Q: What does ML-r²SCAN give for Sr2Pt3AgIn4 [P-4m2]?
A: The formation enthalpy is -0.70 eV/atom.